SrAcIn2Zn (Imm2) by ML-r2SCAN meta-GGA → shear modulus of elasticity 26 GPa